To the reader: each result here is what a machine-learned model estimates the named functional would give, not a calculation or measurement. Some random noise has been added.

For a system consisting of a single Bi atom replacing Si and an interstitial Li atom side by side in SiGe, ordered as zinc blende (the real alloy is random), the ML-estimated HSE06 pair dissociation energy (energy needed to split the neutral pair into isolated neutral defects) is about 0.18 eV.
Based on ML-estimated HSE06, the pair binding strength (energy by which the neutral pair lies below its separate neutral constituents) for the N interstitial adjacent to an interstitial Zn atom in germanium is estimated at 2.0 eV.
For the Al-on-Ge substitution next to interstitial Co in SiGe, the ML-estimated HSE06 pair binding energy (neutral charge states, negative if unbound) is 0.8 eV.
For the association energy (energy released on pairing, with all species neutral) of the Al_Ge substitutional defect directly beside the Co interstitial in Ge (Fd-3m), ML-estimated HSE06 yields 0.9 eV.
The table lists the ML-estimated HSE06 complex binding energy (sum of the two neutral formation energies minus that of the neutral pair) for Ta at a site normally held by Ge next to Fe occupying one Ge site in SiGe, ordered as zinc blende (the real alloy is random) as 1.3 eV.
If you need the binding energy of the added interstitial for one Hf atom in an interstitial position trapped by a complex of one vacancy and three Be on adjoining lattice sites in Si (remark: all defects neutral), ML-estimated HSE06 gives 3.0 eV.
At the ML-estimated HSE06 level, the pair dissociation energy (energy needed to split the neutral pair into isolated neutral defects) for a pair of adjacent defects in silicon comprising an extra Mo atom between lattice sites and the Bi-on-Si substitution is 0.1 eV.
Method: ML-estimated HSE06; property: incremental interstitial binding energy; structure: the dopant-decorated vacancy S3V in germanium after capturing a single Au interstitial (remark: all defects neutral); value: 2.73 eV.
Turning to an interstitial Ta atom attached to the dopant-decorated vacancy B3V in Ge, the ML-estimated HSE06 trapping energy (energy released when the neutral cluster binds one more neutral interstitial) amounts to 5.3 eV.
In the ML-estimated HSE06 description of an extra Fe atom between lattice sites trapped by a vacancy with two In on neighbouring lattice sites in silicon, the attachment energy (one extra neutral interstitial joining a neutral cluster, positive if bound) is about 2.0 eV.
Estimated binding energy (energy released when two neutral defects form a neutral pair) for B on the Si sublattice and substitutional Ru in adjacent positions in the silicon lattice (ML-estimated HSE06): 0.2 eV.
Going by ML-estimated HSE06, the pair stabilization energy (energy saved by combining two neutral defects into a neutral complex) for the Au_Si substitutional defect as a nearest neighbour of Au at an interstitial site in Si (Fd-3m) should be about 1.3 eV.
The incremental interstitial binding energy obtained with ML-estimated HSE06 for the vacancy-dopant cluster Sb2V in silicon after capturing a single Sc interstitial (remark: all defects neutral) is 2.4 eV.
This section concerns the Pt_i defect directly beside substitutional Ti on the Ge site in Ge (Fd-3m), whose defect-pair binding energy (all species neutral, positive for attraction) in ML-estimated HSE06 is 2.41 eV.
Question: For silicon containing an interstitial Ag atom and one Zr atom in place of a host Si atom as nearest neighbours, what is the defect-pair binding energy (all species neutral, positive for attraction) in ML-estimated HSE06? Answer: 2.2 eV.
Within ML-estimated HSE06, the total binding energy (energy released on assembling the neutral cluster from isolated neutral defects) for the vacancy-dopant cluster PAl2V in silicon comes to 4.11 eV.
With exchange and correlation described by ML-estimated HSE06, the defect-pair binding energy for a defect pair in Ge with substitutional Ca on the Ge site next to the Sn_Ge substitutional defect (remark: all defects neutral) is 0.4 eV.
